Machine-learning estimates, not calculations

Formula & Functional & Remark & Result \\
\hline
HfN (100) [Fm-3m] on LaCuO2 (11-20) [R-3m] & ML-estimated r2SCAN+rVV10 & this method failed a lab check: work of separation & interface separation energy 1.62 J/m^2 \\
film of TiN (001) on ZrSiO4 (101) & ML-estimated r2SCAN+rVV10 & this method failed a lab check: a work of adhesion's change between two substrates & work of interfacial separation per unit area 1.26 J/m^2 \\
AlGaAs2 (100) [P-4m2] [zincblende (110)] on ZnIn2Se4 (100) [I-4] & ML-estimated r2SCAN+rVV10 & - & interface separation energy 0.62 J/m^2 \\
Ca3SnO (100) [Pm-3m] on AlF3 (01-12) [R-3c] & ML-estimated r2SCAN+rVV10 & - & interface separation energy 1.24 J/m^2 \\
P6422 TaSi2(0001) on Fm-3m HoN(100) & ML-estimated r2SCAN+rVV10 & this method failed a lab check: work of separation & interface separation energy 2.13 J/m^2 \\
Imm2 Cu2SnTe3(010) on I4/mmm In(101) & ML-estimated r2SCAN+rVV10 & - & interface separation energy 0.59 J/m^2 \\
Ru (0001) [P63/mmc] on Ag2BaSnSe4 (001) [I222] & ML-estimated r2SCAN+rVV10 & this method failed a lab check: work of separation & interface separation energy 2.14 J/m^2 \\
Cu (110) [Fm-3m] on MoTe2 (001) [P21/m] & ML-estimated r2SCAN+rVV10 & - & interface separation energy 1.26 J/m^2 \\